Estimated by a model fitted to DFT

Compound, Symmetry, Case, Functional, Remark, Result
zinc-blende GaAs, F-43m, Zr_Ga-Be_i pair, ML-estimated HSE06, -, reaction energy gain for Zr_Ga(+1) + Be_i(0) → Zr_Ga–Be_i(+1) 0.39 eV
MgO, -, "-1 state of Mn_Mg + V_Mg complex, rock-salt", ML-estimated r2SCAN, -, migration barrier 2.34 eV
silicon, -, cobalt atom at an interstitial site beside antimony substituting for silicon, estimated HSE06, shallow levels aren't counted, +1/0 charge-state transition energy above the VBM 0.98 eV
bulk 2H-MoS2, -, Ti-on-Mo substitution next to a single Y atom replacing Mo, ML-predicted HSE06, -, binding energy (positive if they attract) (between neutral defects) 0.39 eV
monoclinic Ga2O3, -, Zn on Ga's site next to interstitial Na, ML-estimated HSE06, -, "binding energy, neutral complex from neutral partners 3.92 eV"
Ge-I, -, carbon interstitial beside a zinc atom occupying a germanium site, ML-HSE06, -, binding energy for E_F pinned at the conduction band's bottom 0.42 eV
rutile TiO2, -, Zn at a site normally held by Ti and interstitial H side by side, ML-estimated HSE06, -, binding energy of the neutral pair 2.78 eV
hexagonal La2O3, -, zinc at a lanthanum site beside aluminum substituting for lanthanum, surrogate HSE06, shallow levels aren't counted, ε(0/-1) measured down from the conduction band edge 4.38 eV
InGaZnO4, P2/m, "vacant Zn site adjacent to substitutional As on the Zn site, an ordered alloy", ML-HSE06, shallow levels aren't counted, location of ε(+1/0) above the valence band edge 2.45 eV
monoclinic ZrO2, -, Al in interstitial configuration [+3], ML-r2SCAN, -, migration energy 2.25 eV
zinc-blende ZnTe, -, diffusing Pt interstitials in the 0 charge state, ML-estimated r2SCAN, -, migration energy 0.62 eV
cubic CdTe, -, As substituting for Te adjacent to one F atom in place of a host Te atom, ML-HSE06, shallow levels aren't counted, thermodynamic +2/0 level above the valence band 0.07 eV
InGaAs2, -, "0 state of the interstitial Sn atom, ordered zinc-blende", ML-HSE06, -, activation energy for migration 0.62 eV
TiSi2, Fddd, "Re(Ti) diffusing via V(Ti), C54", ML-r2SCAN, -, migration barrier 4.75 eV
wurtzite AlN, -, S_N substitutional defect next to one Mn atom in place of a host Al atom, ML-predicted HSE06, -, binding energy for all-neutral constituents 4.03 eV
WS2, -, "mobile interstitial Re with charge +1, bulk 2H", ML-r2SCAN, -, migration barrier 1.27 eV
wurtzite GaN, P63mc, nearest-neighbor pair of a Na_i interstitial and Nb replacing a Ga atom, surrogate HSE06, -, energy gain upon Nb_Ga(+2) + Na_i(+1) → Nb_Ga–Na_i(+3) -0.79 eV
alpha-quartz SiO2, P3221, As in place of one O atom paired with a Li_i interstitial, ML-HSE06, shallow levels aren't counted, thermodynamic charge transition level (+1/0) from the valence band 2.72 eV
fluorite CaF2, -, P_F-V_F complex, ML-HSE06, -, "complex binding energy, P_F(+2) + v_F(+1) → P_F–v_F(+3) 0.06 eV"
bixbyite In2O3, -, nearest-neighbor pair of substitutional zirconium on the indium sublattice and a strontium atom occupying an indium site, estimated HSE06, shallow levels aren't counted, +1/0 thermodynamic level (from VBM) 0.33 eV
zinc-blende SiGe, F-43m, "complex of an extra Co atom between lattice sites and O occupying one Ge site at nearest-neighbour separation, an ordered alloy", ML-estimated HSE06, shallow levels aren't counted, +1/0 transition level relative to the CBM (downward) 0.49 eV
θ-Al2O3, -, complex of S in place of one O atom and a Mn interstitial, surrogate HSE06, shallow levels aren't counted, thermodynamic 0/-1 level above the valence band 6.25 eV
monoclinic HfO2, -, nearest-neighbor pair of interstitial Hf and a Zr atom occupying a Hf site, ML-predicted HSE06, -, complex binding energy with E_F at mid-gap 0.22 eV
rhombohedral LaAlO3, -, Ni at a site normally held by La paired with substitutional Ga on the La site at nearest-neighbour distance, surrogate HSE06, -, binding energy (Fermi level at the valence band's top) 0.32 eV